Approximate values from a learned model for known or invented materials:

ML-r²SCAN run on BaPtIn₄ (Cmcm) finished: lowest plasma frequency = 3.56 eV
ML-r2SCAN shifted to the HSE06 gap run on RbInAs2O7 (P21) finished: refractive index at long wavelengths = 1.67
ML-r²SCAN run on Hf₄CuNiN (R-3) finished: lowest plasmon = 16.4 eV
ML-r2SCAN+rVV10 shifted to the HSE06 gap run on ReO₂H₃ (P2₁/c) finished: birefringence at 589 nm = 0.27